Crystal & Method & Remark & Result \\
\hline
Ge0.9Y0.1O1.95/GaN & ML-r²SCAN with hybrid band edges & a learned potential made the glass; this method failed a lab check & conduction band discontinuity ΔEc (positive if higher in Ge0.9Y0.1O1.95) 0.98 eV \\
Mg0.7Ta0.3O1.45/4H-SiC & ML-r²SCAN with hybrid band edges & a learned potential made the glass; this method failed a lab check & conduction band discontinuity ΔEc (positive if higher in Mg0.7Ta0.3O1.45) 0.51 eV \\
Y0.9Al0.1O1.5/InAlAs2 & ML-r²SCAN with hybrid band edges & a learned potential made the glass; this method failed a lab check & conduction band discontinuity ΔEc (positive if higher in Y0.9Al0.1O1.5) 1.74 eV \\
amorphous Pr0.5Zr0.5O1.07N0.46 on monolayer MoS2 & ML-r²SCAN with hybrid band edges & a learned potential made the glass; this method failed a lab check; 4f levels left out & conduction band discontinuity ΔEc (positive if higher in Pr0.5Zr0.5O1.07N0.46) 2.58 eV \\
AlPO4/InAs & ML-r²SCAN with hybrid band edges & a learned potential made the glass; this method failed a lab check & conduction band discontinuity ΔEc (positive if higher in AlPO4) 5.11 eV \\
Ti0.8Y0.2O1.9/Ga2AsP & ML-r²SCAN with hybrid band edges & a learned potential made the glass; this method failed a lab check & conduction band discontinuity ΔEc (positive if higher in Ti0.8Y0.2O1.9) 0.36 eV \\
Nd2Ge2O7/monolayer WSe2 & ML-r²SCAN with hybrid band edges & a learned potential made the glass; this method failed a lab check; 4f levels left out & conduction band discontinuity ΔEc (positive if higher in Nd2Ge2O7) 1.43 eV \\
Si0.8Nb0.2O2.1/GaN & ML-r²SCAN with hybrid band edges & a learned potential made the glass; this method failed a lab check & conduction band discontinuity ΔEc (positive if higher in Si0.8Nb0.2O2.1) 2.30 eV \\
BO1.09N0.27/Ge & ML-r²SCAN with hybrid band edges & a learned potential made the glass; this method failed a lab check & conduction band discontinuity ΔEc (positive if higher in B1O1.09N0.27) 4.59 eV \\
B0.8Hf0.2O1.37N0.15/InSb & ML-r²SCAN with hybrid band edges & a learned potential made the glass; this method failed a lab check & conduction band discontinuity ΔEc (positive if higher in B0.8Hf0.2O1.37N0.15) 4.45 eV \\
amorphous Y0.7Ge0.3O1.65 on Ge & ML-r²SCAN with hybrid band edges & a learned potential made the glass; this method failed a lab check & conduction band discontinuity ΔEc (positive if higher in Y0.7Ge0.3O1.65) 2.27 eV \\
Sm2O3/monolayer MoS2 & ML-r²SCAN with hybrid band edges & a learned potential made the glass; this method failed a lab check; 4f levels left out & conduction band discontinuity ΔEc (positive if higher in Sm2O3) 3.20 eV \\